Properties predicted by machine learning for materials that may not exist (not simulated directly):

Fe2HfSe4 (space group P-1), (21-1) surface by ML-r2SCAN+rVV10 => ionization energy 5.1 eV
FeW3 (space group No. 123), (001) surface by ML-r²SCAN => surface energy 3.1 J/m²
ZnS0.75Se0.25/In0.375Al0.625As0.5Sb0.5 on GaSb(001) by ML-HSE06 with spin–orbit coupling (remark: this method failed a lab check) => hole barrier from the first layer into the second -0.9 eV
bismuth (space group No. 166), single nickel impurity atom by ML-r2SCAN+rVV10 => heat of solution from its element 1.8 eV